Machine-learning estimates, not calculations

an YbHg(111) [Pm3̄m]/Ti₂O₃(112̄0) [R3̄c] junction was studied in ML-r2SCAN+rVV10, where its work of separation (WoS) equals 1.53 J m-2. a NiB(010) [Cmcm]/Pt(110) [Fm3̄m] junction was studied in ML-r2SCAN+rVV10, where its work of separation (WoS) equals 4.19 J m-2. Within ML-r2SCAN+rVV10, a Ru(0001) [P6₃/mmc]/GaBO₃(101̄1) [R3̄c] junction (remark: this method failed a lab check: work of separation) is found to have a work of separation (WoS) of 1.15 J m-2. Within ML-r2SCAN+rVV10, I4/mmm VNi3(101) on I4/m Hf5Te4(100) is found to have a work of separation (WoS) of 2.07 J m-2. a Ta₃Al₂C(100) [P4₁32]/SrCO₃(101) [Pnma] junction was studied in ML-r2SCAN+rVV10 (remark: this method failed a lab check: work of separation), where its work of separation (WoS) equals 1.21 J m-2. a Co₂B(101) [I4/mcm]/BAs(111)B [F4̄3m] junction was studied in ML-r2SCAN+rVV10 (remark: this method failed a lab check: work of separation), where its work of separation (WoS) equals 2.99 J m-2. Within ML-r2SCAN+rVV10, Pm-3m ZrIr3(111) on Pmmn RuB2(100) is found to have a work of separation (WoS) of 4.67 J m-2. Within ML-r2SCAN+rVV10, a PdHg(111) [P4/mmm]/TaGe₂(0001) [P6₂22] junction is found to have a work of separation (WoS) of 2.65 J m-2. Fm-3m Cu(100) on P6/mmm LaZn5(10-10) was studied in ML-r2SCAN+rVV10, where its work of separation (WoS) equals 2.76 J m-2. a ScB₂(112̄0) [P6/mmm]/W(111) [Im3̄m] junction was studied in ML-r2SCAN+rVV10, where its work of separation (WoS) equals 4.27 J m-2. a TaMoN(001) [P4/nmm]/ZnS(110) [F4̄3m] junction was studied in ML-r2SCAN+rVV10 (remark: this method failed a lab check: work of separation), where its work of separation (WoS) equals 0.71 J m-2. Within ML-r2SCAN+rVV10, a TaTe₄(100) [P4/mcc]/Ti₃InN(100) [Pm3̄m] junction is found to have a work of separation (WoS) of 2.15 J m-2. a GaN(100) [F4̄3m]/GeAsSe(001) [Pnna] junction was studied in ML-r2SCAN+rVV10, where its work of separation (WoS) equals 0.56 J m-2. Within ML-r2SCAN+rVV10, a Zr₂Si(001) [I4/mcm]/PbTe(100) [Fm3̄m] junction (remark: this method failed a lab check: work of separation) is found to have a work of separation (WoS) of 2.3 J m-2. a Pb(111) [Fm3̄m]/Zr(101̄1) [P6₃/mmc] junction was studied in ML-r2SCAN+rVV10, where its work of separation (WoS) equals 2.31 J m-2. Within ML-r2SCAN+rVV10, an YPt₂(110) [Fd3̄m]/ZnSnP₂(110) [I4̄2d] junction (remark: this method failed a lab check: work of separation) is found to have a work of separation (WoS) of 1.99 J m-2. a Ti₂O(0001) [P3̄m1]/MoSe₂(0001) [P6₃/mmc] junction was studied in ML-r2SCAN+rVV10 (remark: this method failed a lab check: work of separation), where its work of separation (WoS) equals 1.92 J m-2. Pm-3m VRh3(110) on P63/mmc Ta2AlC(0001) was studied in ML-r2SCAN+rVV10, where its work of separation (WoS) equals 5.73 J m-2. a CoSi(100) [P2₁3]/Ca(100) [Fm3̄m] junction was studied in ML-r2SCAN+rVV10, where its work of separation (WoS) equals 2.25 J m-2. Within ML-r2SCAN+rVV10, a CuBSe₂(101) [I4̄2d]/BiAlO₃(112̄0) [R3c] junction is found to have a work of separation (WoS) of 1.1 J m-2. a Ni(100) [Fm3̄m]/LaInO₃(100) [Pnma] junction was studied in ML-r2SCAN+rVV10 (remark: this method failed a lab check: work of separation), where its work of separation (WoS) equals 1.98 J m-2. Within ML-r2SCAN+rVV10, P-6m2 ZrTe(10-10) on Cc Ga2Se3(010) (remark: this method failed a lab check: work of separation) is found to have a work of separation (WoS) of 0.32 J m-2. Within ML-r2SCAN+rVV10, a K₃AuO(100) [Pm3̄m]/Pb₃O₄(100) [Pbam] junction is found to have a work of separation (WoS) of 0.76 J m-2. Pm-3m TiTc(111) on Pm-3m KMgF3(110) was studied in ML-r2SCAN+rVV10 (remark: this method failed a lab check: work of separation), where its work of separation (WoS) equals 0.83 J m-2.